{"formula": "Al1 Be2 Cu1 S4", "sg": "P-1, triclinic", "case": "Be_Cu", "xc": "ML-DD-RSH-CAM", "remark": "further charges may be stable", "transition level above valence band (0/-1) [eV]": 4.03}
{"formula": "amorphous bismuth silicon yttrium oxide (Bi0.52Si0.26Y0.22O1.63)", "xc": "ML-r2SCAN+rVV10", "remark": "a learned potential made the glass", "Young's modulus [GPa]": 61}
{"formula": "H6 Mg1 S8 Sn1", "sg": "F-43m, cubic", "case": "F_S, in the growth regime where the defect forms most readily", "xc": "ML-r2SCAN with HSE06 band edges", "remark": "further charges may be stable", "formation energy with Fermi level in mid gap [eV]": 1.22}
{"formula": "GeO", "sg": "Pca21", "case": "Tm on Ge's site, in the growth that favours it most", "xc": "ML-r2SCAN+rVV10 with HSE06 band edges", "remark": "further charges may be stable", "formation energy with Fermi level in mid gap [eV]": 2.78}